Surrogate-model predictions

Q: What does ML-r2SCAN+rVV10 give for Fm-3m Th(111) on Ama2 Sr2GeSe4(010) (remark: this method failed a lab check: work of separation)?
A: The work of separation is 1.9 J/m^2.

Q: What does ML-r2SCAN+rVV10 give for orthorhombic PdSi(011) on a tetragonal TiGa3(101) substrate?
A: The work of separation is 2.39 J/m^2.